According to ML-r²SCAN+U, CaMn2TaO4 (C2/c) has a lateral contraction ratio ν of 0.314.

At the ML-DFT (r2SCAN) level, Tb2NbNi25GeB12 (Pnma) shows a lateral contraction ratio ν of 0.309.

At the ML-r²SCAN+rVV10 level, Ho(TeO3)Cl (Pnma) shows a lateral contraction ratio ν of 0.294.

According to ML-DFT (r2SCAN), As2SO6 (P2_12_12) has a lateral contraction ratio ν of 0.260.

At the ML-r²SCAN+rVV10 level, Sc2NbZnTe6 (R-3m) shows a lateral contraction ratio ν of 0.293.

At the ML-DFT (r2SCAN) level, ZrCr2P (Cmcm) shows a lateral contraction ratio ν of 0.209.

According to ML-DFT (r2SCAN), La2CuNaS5 (P-1) has a lateral contraction ratio ν of 0.301.

At the ML-DFT (r2SCAN) level, Chevrel phase YbMo6Se8 shows a lateral contraction ratio ν of 0.316.

At the ML-r²SCAN+U level, MnRhF4 (P-1) shows a lateral contraction ratio ν of 0.331.

According to ML-DFT (r2SCAN), Li2Sc3MgB3 (P-3m1) has a lateral contraction ratio ν of 0.239.

At the ML-DFT (r2SCAN) level, Mg9Zn2Ga12Ni6 (P1) shows a lateral contraction ratio ν of 0.295.

According to ML-DFT (r2SCAN), Al2NiPd6 (I4/mmm) has a lateral contraction ratio ν of 0.343.

At the ML-r²SCAN+U level, Cr2CoGeO6 (Pnnm) shows a lateral contraction ratio ν of 0.292.

At the ML-DFT (r2SCAN) level, Y3Sc2Bi3O12 (Ia-3d) shows a lateral contraction ratio ν of 0.306.

At the ML-DFT (r2SCAN) level, Y11AlGe12Ir7 (P-6c2) shows a lateral contraction ratio ν of 0.298.

At the ML-DFT (r2SCAN) level, Sn3Sb6Pd5Rh10 (Cmmm) shows a lateral contraction ratio ν of 0.353.

According to ML-DFT (r2SCAN), La6Th3As2Ru3C7 (P-4m2) has a lateral contraction ratio ν of 0.319.

At the ML-r²SCAN+rVV10 level, C24H30CdI4O10S2 (C2) shows a lateral contraction ratio ν of 0.306.

According to ML-r²SCAN+U, Mg2MnO4(SbO4) (I-4m2) has a lateral contraction ratio ν of 0.340.

According to ML-DFT (r2SCAN), CaFeAu2 (P4/mmm) has a lateral contraction ratio ν of 0.343.

At the ML-DFT (r2SCAN) level, IrNi7B3 (I41/amd) shows a lateral contraction ratio ν of 0.348.

According to ML-DFT (r2SCAN), Al2IrGe2 (C2/m) has a lateral contraction ratio ν of 0.332.

According to ML-DFT (r2SCAN), Sr2IrCuC (P4/mmm) has a lateral contraction ratio ν of 0.279.

At the ML-DFT (r2SCAN) level, Zr6Mo5Fe (Immm) shows a lateral contraction ratio ν of 0.366.

At the ML-DFT (r2SCAN) level, ZnCuSb4 (I4/mcm) shows a lateral contraction ratio ν of 0.381.

At the ML-DFT (r2SCAN) level, Mn2IrAgC (P4/mmm) shows a lateral contraction ratio ν of 0.282.

According to ML-DFT (r2SCAN), La4Ir6O19 (I23) has a lateral contraction ratio ν of 0.305.

At the ML-DFT (r2SCAN) level, BaSrTi2F12 (Pnma) shows a lateral contraction ratio ν of 0.296.

At the ML-DFT (r2SCAN) level, DyCoSi (Pnma) shows a lateral contraction ratio ν of 0.228.

At the ML-r²SCAN+rVV10 level, Al10Sb6Se3S3 (Pmm2) shows a lateral contraction ratio ν of 0.266.

At the ML-DFT (r2SCAN) level, Hf4Mo3Pt (I4/mmm) shows a lateral contraction ratio ν of 0.323.

According to ML-DFT (r2SCAN), MoPt6Al (P4/mmm) has a lateral contraction ratio ν of 0.334.